| Crystal | Symmetry | Theory | Result |
|---|---|---|---|
| intermetallic Sr<sub>2</sub>Au<sub>3</sub>Zn<sub>4</sub>Pd | P-4m2 | ML-r²SCAN | optical dielectric constant (real part, 633 nm) -13 |
| PtS3O9 | Cc | ML-r²SCAN+U and HSE06 | second-order elastic constant C<sub>12</sub> 19 GPa |
| intermetallic HfCu<sub>6</sub>Ga<sub>6</sub> | Immm | ML-r²SCAN | reflectance at a wavelength of 633 nm 58 % |
| AgNiGaCdZn<sub>2</sub>Nb | P4mm | ML-r²SCAN | universal elastic anisotropy index 1.2 |